Surrogate-model predictions

Cu3NbS4 (110) [P-43m] covered by Ga2O3 (01-12) [R-3c] | surrogate r²SCAN+rVV10 | interface separation energy 0.75 J/m2
SrTiO3 (110) [Pm-3m] covered by Sr3SiO (001) [Pnma] | surrogate r²SCAN+rVV10 | interface separation energy 1.06 J/m2
Pmmn Cu3Sn(100) on R-3m As(0001) | surrogate r²SCAN+rVV10 | interface separation energy 0.86 J/m2
LaFeO3 (100) [Pnma] covered by BP (110) [F-43m] | surrogate r²SCAN+rVV10 | interface separation energy 2.03 J/m2
Ru5Si3 (010) [Pbam] covered by LaRh2 (100) [Fd-3m] | surrogate r²SCAN+rVV10 | interface separation energy 3.77 J/m2
Cmcm NbB(010) on Pm-3m ErMg(111) | surrogate r²SCAN+rVV10 | interface separation energy 3.31 J/m2
Pm-3m HoTl(111) on P-31m SrSb2O6(11-20) | surrogate r²SCAN+rVV10 (remark: this method failed a lab check: work of separation) | interface separation energy 3.87 J/m2
LaMg (110) [Pm-3m] covered by Na (110) [Im-3m] | surrogate r²SCAN+rVV10 | interface separation energy 0.79 J/m2
Pm-3m Sc3InN(100) on Fd-3m Lu2Ti2O7(100) | surrogate r²SCAN+rVV10 (remark: this method failed a lab check: work of separation) | interface separation energy 1.83 J/m2
In (110) [I4/mmm] covered by ZrB2 (10-11) [P6/mmm] | surrogate r²SCAN+rVV10 | interface separation energy 1.9 J/m2
CaMg2As2 (0001) [P-3m1] covered by NdB6 (111) [Pm-3m] | surrogate r²SCAN+rVV10 (remark: this method failed a lab check: work of separation) | interface separation energy 0.76 J/m2
Pd2B (101) [Pnnm] covered by Ni5Ge3 (110) [C2] | surrogate r²SCAN+rVV10 | interface separation energy 2.9 J/m2
Nb5Se4 (100) [I4/m] covered by Al (111) [Fm-3m] | surrogate r²SCAN+rVV10 | interface separation energy 0.62 J/m2
HfMo2 (110) [Fd-3m] covered by CoGe2 (201) [Cmce] | surrogate r²SCAN+rVV10 | interface separation energy 4.12 J/m2
BaF2 (111) [Fm-3m] covered by SiTe2 (0001) [P-3m1] | surrogate r²SCAN+rVV10 (remark: this method failed a lab check: work of separation) | interface separation energy 0.22 J/m2
AgAlTe2 (110) [I-42d] covered by Ti (0001) [P63/mmc] | surrogate r²SCAN+rVV10 (remark: this method failed a lab check: work of separation) | interface separation energy 2.2 J/m2
Pm-3m MgAu(100) on Pm-3m NbO(100) | surrogate r²SCAN+rVV10 | interface separation energy 2.7 J/m2
Pm-3m Cu3Au(100) on Pbcn Rh2O3(100) | surrogate r²SCAN+rVV10 (remark: this method failed a lab check: work of separation) | interface separation energy 2.61 J/m2
Tl2PtCl6 (111) [Fm-3m] covered by PdGe (011) [Pnma] | surrogate r²SCAN+rVV10 (remark: this method failed a lab check: work of separation) | interface separation energy 0.63 J/m2
PdCu3 (110) [Pm-3m] covered by AuZn (100) [Pm-3m] | surrogate r²SCAN+rVV10 | interface separation energy 3.43 J/m2
MnPd (101) [P4/mmm] covered by Pd7Se4 (100) [P21212] | surrogate r²SCAN+rVV10 | interface separation energy 2.75 J/m2
OsAs2 (101) [Pnnm] covered by AgCl (100) [Fm-3m] | surrogate r²SCAN+rVV10 | interface separation energy 1 J/m2
Fm-3m Pt(110) on Pnma Pd3B(001) | surrogate r²SCAN+rVV10 | interface separation energy 3.5 J/m2
Co3O4 (100) [Fd-3m] covered by V (100) [Im-3m] | surrogate r²SCAN+rVV10 (remark: this method failed a lab check: work of separation) | interface separation energy 5.31 J/m2
CoGa3 (001) [P42/mnm] covered by NbC (100) [Fm-3m] | surrogate r²SCAN+rVV10 | interface separation energy 2.21 J/m2
P4/nmm HfSiS(001) on Pm-3m LiTl(110) | surrogate r²SCAN+rVV10 | interface separation energy 0.66 J/m2
Fm-3m Co2MnSn(111) on R-3m Ca2PI(0001) | surrogate r²SCAN+rVV10 (remark: this method failed a lab check: work of separation) | interface separation energy 0.81 J/m2
P6/mmm BaAg5(0001) on P42/n Nb3Si(110) | surrogate r²SCAN+rVV10 | interface separation energy 2.68 J/m2
Pm-3m SrTiO3(100) on I4/mmm BaO2(001) | surrogate r²SCAN+rVV10 | interface separation energy 1.44 J/m2
ZrTe2 (0001) [P-3m1] covered by Mo3Ge (111) [Pm-3n] | surrogate r²SCAN+rVV10 | interface separation energy 1.82 J/m2
ZrRu (100) [Pm-3m] covered by Pt (110) [Fm-3m] | surrogate r²SCAN+rVV10 | interface separation energy 5.92 J/m2
LaZn5 (10-10) [P6/mmm] covered by Ni (100) [Fm-3m] | surrogate r²SCAN+rVV10 | interface separation energy 3.62 J/m2